- Li4BaTe3 (space group P4/mmm, no. 123): ML-r2SCAN+rVV10 m_h 0.64 m_0